ML estimates (not first-principles results)

Calculations on non-crystalline MgSrSiOxNy (Mg:Sr:Si = 46:31:23, O:N = 79:21) with ML-DFT (r2SCAN) (remark: a learned potential made the glass) yield an energy of formation per atom of -2.53 eV/atom. With ML-r2SCAN+D3, we obtain for non-crystalline Sb0.23Te0.19S0.58 (remark: a learned potential made the glass) an energy of formation per atom of -0.05 eV/atom. Calculations on amorphous As83Ti17 oxynitride with 39% N with ML-DFT (r2SCAN) (remark: a learned potential made the glass) yield an energy of formation per atom of -1.36 eV/atom. Calculations on non-crystalline Ga0.22Ge0.71S0.07 with ML-r2SCAN+D3 (remark: a learned potential made the glass) yield an energy of formation per atom of -0.22 eV/atom. With ML-DFT (r2SCAN), we obtain for amorphous Al58Si34La8 oxide (remark: a learned potential made the glass) an energy of formation per atom of -3.11 eV/atom. With ML-r2SCAN+D3, we obtain for non-crystalline Al0.16Ge0.31Te0.53 (remark: a learned potential made the glass) an energy of formation per atom of -0.10 eV/atom. With ML-DFT (r2SCAN), we obtain for non-crystalline SiAlOxNy (Si:Al = 72:28, O:N = 88:12) (remark: a learned potential made the glass) an energy of formation per atom of -2.69 eV/atom. With ML-DFT (r2SCAN), we obtain for non-crystalline SiYOxNy (Si:Y = 58:42, O:N = 62:38) (remark: a learned potential made the glass) an energy of formation per atom of -2.55 eV/atom. Calculations on non-crystalline Si0.48Al0.45Ti0.07O1.775 with ML-DFT (r2SCAN) (remark: a learned potential made the glass) yield an energy of formation per atom of -3.01 eV/atom. With ML-r2SCAN+D3, we obtain for amorphous Ge31Si17S25Te27 (remark: a learned potential made the glass) an energy of formation per atom of -0.12 eV/atom. Calculations on non-crystalline Si0.09Sb0.35Se0.49S0.07 with ML-r2SCAN+D3 (remark: a learned potential made the glass) yield an energy of formation per atom of -0.23 eV/atom. Calculations on amorphous Sb51Ta33Al16 oxide with ML-DFT (r2SCAN) (remark: a learned potential made the glass) yield an energy of formation per atom of -2.34 eV/atom. Calculations on non-crystalline SiLaAlOxNy (Si:La:Al = 42:41:17, O:N = 90:10) with ML-DFT (r2SCAN) (remark: a learned potential made the glass) yield an energy of formation per atom of -3.13 eV/atom. With ML-DFT (r2SCAN), we obtain for non-crystalline Al0.57Si0.22Ta0.21O1.82 (remark: a learned potential made the glass) an energy of formation per atom of -3.03 eV/atom. Calculations on non-crystalline MgSiYTiOxNy (Mg:Si:Y:Ti = 69:17:10:4, O:N = 69:31) with ML-DFT (r2SCAN) (remark: a learned potential made the glass) yield an energy of formation per atom of -2.34 eV/atom. Calculations on non-crystalline AlSiOxNy (Al:Si = 53:47, O:N = 61:39) with ML-DFT (r2SCAN) (remark: a learned potential made the glass) yield an energy of formation per atom of -2.22 eV/atom. Calculations on non-crystalline Ge0.2Si0.12Se0.05S0.63 with ML-r2SCAN+D3 (remark: a learned potential made the glass) yield an energy of formation per atom of -0.37 eV/atom. Calculations on non-crystalline Y0.13Ge0.46As0.17Se0.21S0.03 with ML-r2SCAN+D3 (remark: a learned potential made the glass) yield an energy of formation per atom of -0.40 eV/atom. With ML-r2SCAN+D3, we obtain for non-crystalline Ge0.05Sb0.11Te0.84 (remark: a learned potential made the glass) an energy of formation per atom of 0.08 eV/atom. Calculations on non-crystalline Ga0.37Si0.06Se0.57 with ML-r2SCAN+D3 (remark: a learned potential made the glass) yield an energy of formation per atom of -0.58 eV/atom. Calculations on non-crystalline Ge0.13As0.15S0.72 with ML-r2SCAN+D3 (remark: a learned potential made the glass) yield an energy of formation per atom of -0.12 eV/atom. With ML-r2SCAN+D3, we obtain for non-crystalline Ga0.08Si0.11Se0.71S0.1 (remark: a learned potential made the glass) an energy of formation per atom of -0.20 eV/atom. Calculations on non-crystalline SiAlOxNy (Si:Al = 62:38, O:N = 63:37) with ML-DFT (r2SCAN) (remark: a learned potential made the glass) yield an energy of formation per atom of -2.21 eV/atom. With ML-r2SCAN+D3, we obtain for amorphous Ge27Te59S14 (remark: a learned potential made the glass) an energy of formation per atom of -0.01 eV/atom.